Task: estimate the ML-r²SCAN+rVV10 with HSE06 band edges result for monolayer ZrNCl on Rh(111) (remark: this method failed a lab check).
Answer: electron barrier 0.3 eV

Q: What does ML-r²SCAN+rVV10 with HSE06 band edges give for 1L-GaS in contact with Zn(10-10) (remark: this method failed a lab check)?
A: The electron barrier is 0.7 eV.